Rough figures, taken from calculations and perturbed at random

bixbyite In2O3, complex of N replacing an O atom and a vacancy on the O site / approximate HSE06 (remark: the host may rearrange around N_O–v_O(+4)) / binding energy (positive if they attract) (N_O(+2) + v_O(+2) → N_O–v_O(+4)) -1.06 eV